Surrogate-model predictions

Ca occupying one Hf site and substitutional Be on the Hf site on neighbouring sites in monoclinic HfO2 (space group P21/c) was studied in ML-predicted HSE06, where its neutral-state association energy equals 1.64 eV.

N migration by the interstitial mechanism in YF3 (space group Pnma) (orthorhombic, charge -1) was studied in ML-r2SCAN, where its kinetic barrier to long-range diffusion equals 0.93 eV.

Na on Sn's site next to P on Sn's site in tetragonal rutile SnO2 was studied in estimated HSE06, where its binding energy (positive if they attract) (between neutral defects) equals 3.61 eV.

The C_O-Cu_i complex in alpha-Al2O3 was studied in ML-predicted HSE06 (remark: shallow levels aren't counted), where its ε(+5/+4) − E_V equals 1.23 eV.